According to ML-r2SCAN meta-GGA, a neutral In vacancy in IrAgIn [Pmmm] (In-rich) has a defect formation energy of 2.37 eV.

According to ML-r²SCAN+rVV10, a neutral missing sulfur atom in BiLi7S2 [Pnma] (S-rich) has a defect formation energy of 5.07 eV.

According to ML-r2SCAN meta-GGA, a neutral missing magnesium atom in Mg2BaAs2 [R-3] (Mg-rich) has a defect formation energy of 3.74 eV.

At the ML-r2SCAN meta-GGA level, a neutral V vacancy in V4GeC2 [R-3m] (V-rich) shows a defect formation energy of 2.73 eV.